ML-r²SCAN+rVV10 predicts that amorphous Ba97H3 oxide (remark: a learned potential made the glass) has a ΔE$_{f}$ of -2.7 eV/atom.

ML-r²SCAN+rVV10 gives amorphous Ir82Na18 oxide (remark: a learned potential made the glass) a ΔE$_{f}$ of -1.3 eV/atom.

ML-r²SCAN+rVV10 predicts that amorphous Ge$_{32}$Te$_{5}$Se$_{63}$ (at.%) (remark: a learned potential made the glass) has a ΔE$_{f}$ of -0.2 eV/atom.

ML-r²SCAN+rVV10 gives amorphous SiO$_{2}$–GeO$_{2}$–SrO (79 mol% SiO$_{2}$, 12 mol% GeO$_{2}$, 9 mol% SrO) (remark: a learned potential made the glass) a ΔE$_{f}$ of -2.9 eV/atom.